Estimates, from a fitted model

# ML-estimated melting temperature [K]
VTeSn = 1270
CoAl4BaTe4Se4 = 1328
Eu2CaSi2 = 1504
Ir12Bi5 = 1618
Pb2RhF11 = 582
Ni13Sc57 = 1261
YbLi3Br6 (P-31c, trigonal) = 817
Eu2AsBr = 1589
KSnBr3 = 573
Rh3Pb2O2 = 1213
VS3 = 1082
In3Dy2P5 = 1468
FeGaSb2S6 = 951
V4O3F14 = 419
OsCs2Cl6 = 762
InSc = 1607
Pr2Ge2O7 = 1709
KCaBr3 (Pm-3m) = 946
CuFe2Al3Se2 = 1293
COF = 233
Cd3Cs2H2Cl8O = 687
YSi1.336Ge0.334 = 1625
GeTePb2O7 = 1271
Cd3SiF10 = 1009